Estimates for ideal, clean interfaces

Zr(0001) on Mo-ended Mo2B(001) (CuAl2 structure)
functional: ML-estimated r²SCAN+rVV10
remark: this method has passed no lab check, and failed one on pairs that react
work of separation: 4.61 J/m^2

F-43m AlP(110) on R3c BiAlO3(11-20)
functional: ML-estimated r²SCAN+rVV10
work of separation: 2.42 J/m^2

V3B2 (110)/hexagonal NbN (10-10)
functional: ML-estimated r²SCAN+rVV10
work of separation: 4.4 J/m^2

NbGa3 (001)/LaP (100)
functional: ML-estimated r²SCAN+rVV10
remark: this method failed a lab check: work of separation
work of separation: 1.6 J/m^2

Na(110) on YF3(001) (β-YF3 structure)
functional: ML-estimated r²SCAN+rVV10
remark: this method failed a lab check: a work of adhesion's change between two substrates
work of separation: 0.66 J/m^2

P4/mmm TiAl(101) on R-3c Al2O3(11-23)
functional: ML-estimated r²SCAN+rVV10
remark: this method failed a lab check: work of separation
work of separation: 2.08 J/m^2

TmTl (110)/Sb (0001)
functional: ML-estimated r²SCAN+rVV10
work of separation: 1.2 J/m^2

I4/mmm NbPd3(001) on Fm-3m KH(110)
functional: ML-estimated r²SCAN+rVV10
remark: this method failed a lab check: work of separation
work of separation: 1.36 J/m^2

Hf5Al3N (10-11)/KBiS2 (10-14)
functional: ML-estimated r²SCAN+rVV10
remark: this method failed a lab check: work of separation
work of separation: 2.28 J/m^2

Pnma SrNbO3(100) on P4/nmm SmSF(001)
functional: ML-estimated r²SCAN+rVV10
remark: this method failed a lab check: work of separation
work of separation: 1.51 J/m^2

P63/mmc Re(0001) on R-3m HgIn(10-14)
functional: ML-estimated r²SCAN+rVV10
work of separation: 2.31 J/m^2

Pm-3m BaSnO3(110) on Fd-3m Co3O4(100)
functional: ML-estimated r²SCAN+rVV10
work of separation: 1.8 J/m^2

ZrRu (110)/HfSi2 (010)
functional: ML-estimated r²SCAN+rVV10
work of separation: 4.27 J/m^2

NiSi (001)/Co2MnGe (100)
functional: ML-estimated r²SCAN+rVV10
work of separation: 4.21 J/m^2

ZrB2 (11-20)/PtSi (101)
functional: ML-estimated r²SCAN+rVV10
work of separation: 3.54 J/m^2

Fm-3m Cu(111) on P42/mnm MgSb2O6(001)
functional: ML-estimated r²SCAN+rVV10
remark: this method failed a lab check: work of separation
work of separation: 2.13 J/m^2

Pnnm NiSb2(010) on Pnma BaCu2S2(100)
functional: ML-estimated r²SCAN+rVV10
remark: this method failed a lab check: work of separation
work of separation: 1.39 J/m^2

YCo5 (0001)/TiSi2 (001) [Fddd]
functional: ML-estimated r²SCAN+rVV10
work of separation: 5.19 J/m^2

bcc W (100)/Ti3InN (111)
functional: ML-estimated r²SCAN+rVV10
work of separation: 4.73 J/m^2

GdTaO4 (001)/cubic HfO2 (110)
functional: ML-estimated r²SCAN+rVV10
work of separation: 1.77 J/m^2

P4/mmm NbRu(110) on Fm-3m CaSe(100)
functional: ML-estimated r²SCAN+rVV10
remark: this method failed a lab check: work of separation
work of separation: 1.55 J/m^2

PdHg (111)/hexagonal Co (0001)
functional: ML-estimated r²SCAN+rVV10
work of separation: 2.82 J/m^2

PdGa (111)/CeO2 (111)
functional: ML-estimated r²SCAN+rVV10
remark: this method failed a lab check: work of separation
work of separation: 1.33 J/m^2

Mg (10-10)/NiGe (101)
functional: ML-estimated r²SCAN+rVV10
work of separation: 2.17 J/m^2

PbTe (100)/OsSb2 (101)
functional: ML-estimated r²SCAN+rVV10
work of separation: 1.19 J/m^2

Cmcm YSi(010) on Pm-3m RbGeI3(110)
functional: ML-estimated r²SCAN+rVV10
remark: this method failed a lab check: work of separation
work of separation: 1.28 J/m^2

Pm-3m Ti3AlN(111) on P63/mmc Lu(0001)
functional: ML-estimated r²SCAN+rVV10
work of separation: 3.44 J/m^2

PtAl (111)/SrBr2 (100)
functional: ML-estimated r²SCAN+rVV10
remark: this method failed a lab check: work of separation
work of separation: 0.83 J/m^2

TiSi (001)/Tc (0001)
functional: ML-estimated r²SCAN+rVV10
work of separation: 4.33 J/m^2

Ta3Al2C (100)/β-W (100)
functional: ML-estimated r²SCAN+rVV10
work of separation: 5.61 J/m^2

YCuS2 (100)/Ag2ZnSiS4 (010)
functional: ML-estimated r²SCAN+rVV10
work of separation: 0.8 J/m^2

Be (10-11)/LiGa (111)
functional: ML-estimated r²SCAN+rVV10
work of separation: 1.25 J/m^2